{"compound": "hexagonal W5SbC4", "space_group": "P-6m2, No. 187", "method": "ML-r2SCAN meta-GGA", "G [GPa]": 176}
{"compound": "monoclinic Ag3(PF6)Cl2", "space_group": "C2/m, No. 12", "method": "ML-r2SCAN meta-GGA", "G [GPa]": 7.0}
{"compound": "hexagonal Ca2Y2O5", "space_group": "P63mc, No. 186", "method": "ML-r2SCAN+rVV10", "G [GPa]": 51}
{"compound": "ZnCuGe", "space_group": "C2/m", "method": "ML-r2SCAN meta-GGA", "G [GPa]": 31.2}
{"compound": "tetragonal FeBaAl2", "space_group": "P4/mmm, No. 123", "method": "ML-r2SCAN meta-GGA", "G [GPa]": 26.7}
{"compound": "TiSn2O6", "space_group": "Pbcn", "method": "ML-r2SCAN meta-GGA", "G [GPa]": 94}
{"compound": "hexagonal Nb3SbTe3", "space_group": "P63/m, No. 176", "method": "ML-r2SCAN meta-GGA", "G [GPa]": 41.3}
{"compound": "orthorhombic Cs2VS3", "space_group": "Cmcm, No. 63", "method": "ML-r2SCAN+rVV10", "G [GPa]": 11.9}
{"compound": "La2RhInO6", "space_group": "C2/m", "method": "ML-r2SCAN meta-GGA", "G [GPa]": 52}
{"compound": "PdHf2O6", "space_group": "Pca21", "method": "ML-r2SCAN meta-GGA", "G [GPa]": 90}
{"compound": "orthorhombic SrBa2F6", "space_group": "Pnma, No. 62", "method": "ML-r2SCAN meta-GGA", "G [GPa]": 24.8}
{"compound": "orthorhombic RuPd4Zn5", "space_group": "Pmmm, No. 47", "method": "ML-r2SCAN meta-GGA", "G [GPa]": 62}